# Neural-network predictions for possibly hypothetical materials (not calculations)

1. Sm2MnY3 [R-3m], neutral Mn vacancy, Mn-rich: ML-r2SCAN meta-GGA energy of formation 1.00 eV
2. Ge1 La2 Pd6 [#12], neutral V(Pd), Pd-rich conditions: ML-r2SCAN meta-GGA energy of formation 1.09 eV